Estimates from a network trained on simulations for known or invented materials

| formula | symmetry | system | theory | result |
|---|---|---|---|---|
| Y2TiSe5 | Pnma | - | ML-r2SCAN meta-GGA | largest gap in the vibrational density of states (VDOS) 6 cm^-1 |
| Bi4BeTe7 | P-3m1, #164 | - | ML-r2SCAN + spin-orbit coupling | Eg (r2SCAN+SOC) 0.03 eV |
| Al2Ga3As3P2Pd10 | P21/c, #14 | - | ML-r2SCAN meta-GGA | Poisson's coefficient ν 0.348 |
| BaAgSb4Ir3 | Pmma, #51 | - | ML-r2SCAN meta-GGA | imaginary part of the interband dielectric function at 0.75 eV 28.4 |
| Rb3ThTe4 | Cmmm, #65 | - | ML-r2SCAN+rVV10 shifted to the HSE06 gap | Vd 6.8 |
| V2Cu7Ba3 | P2/m, #10 | - | ML-r2SCAN meta-GGA | smallest principal value of unscreened ħω_p 1.38 eV |
| ZnCd3Si3As4Pd | P-1, #2 | - | ML-r2SCAN meta-GGA | elastic stiffness C11 119 GPa |
| PtS2 | P63mc, #186 | (21-30)-oriented surface, from the bulk band edges | ML-r2SCAN+rVV10 | CBM depth below vacuum 5.13 eV |
| Zn9Ge3(AsO4)8 | P-1, #2 | - | ML-r2SCAN+U | bulk modulus under hydrostatic loading 57 GPa |
| Y24Mo20Ir3Pt | P21, #4 | - | ML-r2SCAN meta-GGA | net spin moment 0.001 μB/atom |
| LaZnPdCu | Amm2, #38 | - | ML-r2SCAN meta-GGA | real part of the dielectric function at 633 nm -4.0 |
| Be5Cd10Hg5Te12Se8 | R-3m, #166 | - | ML-r2SCAN+rVV10 | predicted Eg (direct) 0.81 eV |
| Co3Zn5 | Fmmm, #69 | (001)-oriented surface | ML-r2SCAN meta-GGA | half the trace of the surface stress tensor (tensile positive) 1.62 N/m |
| NbO2Cl | Cmcm, #63 | - | ML-r2SCAN meta-GGA | band gap Eg neglecting spin-orbit coupling (r2SCAN) 2.25 eV |
| SrIn2Se4 | Cc, #9 | - | ML-r2SCAN + spin-orbit coupling | Eg (r2SCAN+SOC) 1.93 eV |
| C6H8At2O2Bi | P-1 | - | ML-r2SCAN + spin-orbit coupling | SOC-induced valence-band spin splitting 0.00 meV |
| La2In2Sn3 | Cmcm, #63 | - | ML-r2SCAN meta-GGA | root-mean-square Fermi velocity 4.78 ×10⁵ m/s |
| Rb3GdCdCu6Se7 | Cm | - | ML-r2SCAN + spin-orbit coupling | valence-band spin-splitting constant 0.1048 eV Å |
| Ba2LuSnIrO8 | P1 | Zn on Sn's site | ML-r2SCAN, against HSE06's band edges | deepest defect level measured from the nearest band edge 0.57 eV |
| I-42d CuBSe2(103)/Ia-3 Lu2O3(100) heterointerface | - | - | ML-r2SCAN+rVV10 with HSE06 band edges | CBO (CuBSe2 − Lu2O3) -0.84 eV |
| Mg15AlNi6Ag6Sn2 | Immm, #71 | - | ML-r2SCAN meta-GGA | 450 nm reflectance 66.3 % |
| Ni5Zn | C2/m | - | ML-r2SCAN meta-GGA | imaginary part of the interband dielectric function at 0.75 eV 51 |
| SrInHfPt2 | I-4m2, #119 | - | ML-r2SCAN meta-GGA | density of states at the Fermi level 0.72 per eV per atom |
| GeSeO | Ima2, #46 | - | ML-r2SCAN+rVV10 shifted to the HSE06 gap | long-wavelength refractive index 2.10 |